The numbers that follow are not calculations or measurements: all are machine-learned estimates of what the specified method would give. Some random noise has been added.

Estimated DFT (r2SCAN) impurity-modified work of separation for Mo (110) bonded to CoSi (110) with an amount of sulfur equivalent to 0.58 ML in between (remark: not checked against measurements): 0.29 J/m^2.
Note that the estimated r²SCAN+rVV10 relaxed work of separation for the interface between Ca (001) and ScB2 (10-11) containing oxygen at a coverage of 1.88 ML (remark: this method has passed no lab check, and failed one on pairs that react) is about 0.9 J/m^2.
The table lists the estimated DFT (r2SCAN) segregation energy (best interface site versus semiconductor bulk, negative values favour pile-up) for the Cr3Ga (relaxed from COD 1524415)/Si (110) interface with the C_Si substitutional defect (remark: an idealized interface) as about -0.3 eV.
Going by estimated DFT (r2SCAN), the impurity-modified work of separation for Co (0001) deposited over carbon at 0.13 monolayer coverage on Ta-terminated tungsten carbide-type TaN (10-11) (remark: not checked against measurements) should be about 4.46 J/m^2.
The short answer is that the estimated hybrid DFT (HSE06) sequential binding energy (energy with which the preformed neutral cluster holds one further neutral interstitial) for one chromium atom in an interstitial position attached to a single Zn4V defect in Ge is about 2.0 eV.
Estimated DFT (r2SCAN) predicts the interface segregation energy for copper at an interstitial site at the buried interface of amorphous Tb2O3-covered Si (100) (remark: an idealized interface; a learned potential made the glass) to be about -1.3 eV.
Using estimated hybrid DFT (HSE06), we find that the interstitial trapping energy (energy before capture minus energy after, neutral charge states throughout) for the defect in Si made by adding an interstitial lithium atom to a cluster of two S substituted next to a vacancy is 2.2 eV.
The estimated r²SCAN+rVV10 result for the work of separation (relaxed, with the impurity staying on whichever surface gives the lower energy) of Cr (110) deposited over an amount of nitrogen equivalent to 0.64 ML on B-terminated ScB2 (11-21) (remark: this method has passed no lab check, and failed one on pairs that react) is 3.4 J/m^2.
Entry for a film of Sn (100) on AlF3 (01-12) with 1/2 ML of fluorine at the interface (remark: this method failed a lab check: a work of adhesion's change between two substrates): estimated r²SCAN+rVV10 work of separation (relaxed separated slabs minus the joined interface, per unit area, with the impurity on its preferred side) = 1.0 J/m^2.
When an interface between Re and Si (100) containing a substitutional selenium atom (remark: an idealized interface) is treated with estimated DFT (r2SCAN), the energy of segregation (dopant at the optimal interface site minus dopant in the semiconductor) is about -1.9 eV.
